Surrogate-model predictions for possibly hypothetical materials (not calculations):

compound	theory	remark	electron barrier [eV]
TiOs on a Ga2AsP(001) substrate	ML-r2SCAN with HSE06 band edges	this method failed a lab check	0.90